Learned estimates of DFT results for possibly hypothetical materials.

[ML-r2SCAN] VIr6In [#123]: elastic constant (C13) = 223 GPa
[ML-r2SCAN] Sc6In2Si2Sb2O21 [#11]: elastic constant (C13) = 115 GPa
[ML-r2SCAN] Hf2NbRu3 [#51]: elastic constant (C13) = 158 GPa
[ML-r2SCAN] UCuP2 [#129]: elastic constant (C13) = 75 GPa
[ML-r2SCAN] Y2ScPt3La4 [P-4m2]: elastic constant (C13) = 50 GPa
[ML-r²SCAN+rVV10] Fr3Ag21Ir4F8 [#12]: elastic constant (C13) = 40 GPa
[ML-r2SCAN] Y3Sc3Zn2In6Co4 [#99]: elastic constant (C13) = 57 GPa
[ML-r2SCAN] Nb4Pd2Al3 [C2/m]: elastic constant (C13) = 113 GPa
[ML-r2SCAN] Be2Ti3O8 [#139]: elastic constant (C13) = 133 GPa
[ML-r2SCAN] Li2Hf(OH)6 [#14]: elastic constant (C13) = 28 GPa
[ML-r2SCAN] Sc3WO6(LaO3) [#173]: elastic constant (C13) = 107 GPa
[ML-r2SCAN] ScTi4V4Pt9 [#166]: elastic constant (C13) = 124 GPa
[ML-r2SCAN] Ti6Ni5Pt [P-1]: elastic constant (C13) = 124 GPa
[ML-r²SCAN+U] Cs2NaAlF6 [#71]: elastic constant (C13) = 28 GPa
[ML-r2SCAN] Sr2Pd6TaB [#166]: elastic constant (C13) = 87 GPa
[ML-r2SCAN] Zn3Rh4As [I4/mmm]: elastic constant (C13) = 158 GPa
[ML-r2SCAN] Sr2ZnGa7 [#115]: elastic constant (C13) = 37 GPa
[ML-r²SCAN+U] Ba2NiIr3O12 [#12]: elastic constant (C13) = 70 GPa
[ML-r²SCAN+rVV10] Sc5SbTe4 [I4/mmm]: elastic constant (C13) = 32 GPa
[ML-r2SCAN] Hf2CuAl4 [#166]: elastic constant (C13) = 70 GPa
[ML-r2SCAN] La2Ni3AuAs4 [#115]: elastic constant (C13) = 93 GPa
[ML-r2SCAN] Mn3GaGe2 [#191]: elastic constant (C13) = 40 GPa
[ML-r2SCAN] LaPdGaN [#129]: elastic constant (C13) = 94 GPa
[ML-r2SCAN] Y2Pd3Au3 [#155]: elastic constant (C13) = 100 GPa
[ML-r2SCAN] EuZn [Pmmn]: elastic constant (C13) = 23 GPa
[ML-r2SCAN] LaW4As3 [P4/mmm]: elastic constant (C13) = 81 GPa
[ML-r²SCAN+rVV10] Hg3Se2S [#36]: elastic constant (C13) = 43 GPa
[ML-r2SCAN] PdPtBi2 [#164]: elastic constant (C13) = 85 GPa
[ML-r2SCAN] Zr6AlCl14 [#64]: elastic constant (C13) = 12 GPa
[ML-r2SCAN] Tm2Ni4ZnAs3 [#115]: elastic constant (C13) = 117 GPa
[ML-r2SCAN] Mg6Ge2Si [#71]: elastic constant (C13) = 22 GPa
[ML-r2SCAN] Zr3MnRu2 [#123]: elastic constant (C13) = 79 GPa